Predictions of a model fitted to DFT for materials that may not exist:

With ML-r2SCAN, we obtain for 4H-SiC (0001̄) contacted by Er₅Ga₃ a specific interface energy γ_i of 1.26 J/m2.
Calculations on CrON [P6̄m2] with ML-r2SCAN yield a modulus of rigidity (G) of 153 GPa.
Calculations on Al_Zn in ordered Mg₀.₅Zn₀.₅Se [Cm] with ML-HSE06 (remark: further charges may be stable) yield a (+/0) thermodynamic transition level above the valence band edge of 2.97 eV.
Calculations on BaNiTi2O6 [C2/c] with ML-r2SCAN+U and HSE06 yield a total (electronic + ionic) dielectric constant of 12.0.
With ML-r2SCAN+rVV10, we obtain for Ga₄Ag₃Ge₂SbSe₁₂ [Pmm2] a modulus of rigidity (G) of 14.6 GPa.
Calculations on FrKMnBr₄ [P2₁/m] with ML-r2SCAN+U+rVV10 yield an average electron effective mass of 0.40 m_0.
Calculations on monolayer ZrSe3 on Co(10-10) with ML-r2SCAN+rVV10 with HSE06 band edges (remark: this method failed a lab check) yield an n-type Schottky barrier of 0.22 eV.
With an ML model of a dielectric-dependent hybrid + SOC, we obtain for PbSn₀.₅Ti₀.₅O₃/KNbO₃ on a (001) Sr₀.₅Pb₀.₅ZrO₃ substrate (remark: this method failed a lab check) a CBO (second layer − the first layer) of -0.85 eV.
Calculations on YWN₃ [R3c] with ML-r2SCAN yield a total (electronic + ionic) dielectric constant of 62.3.
With ML-r2SCAN+rVV10, we obtain for K (110) bonded to LaInO₃ (100) (orthorhombic perovskite type) (remark: this method failed a lab check) a work of interfacial separation per unit area of 0.83 J/m2.
With ML-r2SCAN, we obtain for Sc₃HfAl₈ [R3m] a Drude plasma frequency of 3.07 eV.
Calculations on F-43m AlSb(110) on I4/mmm Ca4P2O(110) with ML-r2SCAN+rVV10 with HSE06 band edges yield a VBO (film − the substrate) of 0.25 eV.
Calculations on HgP₂ [C2/c] with ML-r2SCAN (remark: without LO-TO splitting) yield a highest Γ-point phonon frequency of 465 cm⁻¹.
Calculations on O₅Cu₆Ga [Immm] with ML-r2SCAN yield a Drude plasma frequency of 1.46 eV.
Calculations on amorphous P23Se77 with ML-r2SCAN+rVV10 (remark: a learned potential made the glass) yield a density ρ of 3.87 g/cc.
Calculations on Ba₃Cr₂SeO₉ [P6₃/mmc] with ML-r2SCAN, quasi-harmonic to first order yield an average linear CTE at 300 K (r2SCAN) of 12.3 ppm/K.